Calculated results with some random noise added

1. bixbyite Sc2O3 [Ia-3, no. 206], vacancy-assisted diffusion of substitutional N on O sites, q = +1: approximate DFT-r2SCAN migration barrier (in all three dimensions) 1.71 eV
2. monoclinic HfO2, Ba-on-Hf substitution next to a Si-on-Hf substitution (Ba_Hf–Si_Hf): approximate DFT-HSE06 (remark: the host may rearrange around Ba_Hf–Si_Hf(0)) transition level above valence band (0/-2) 1.93 eV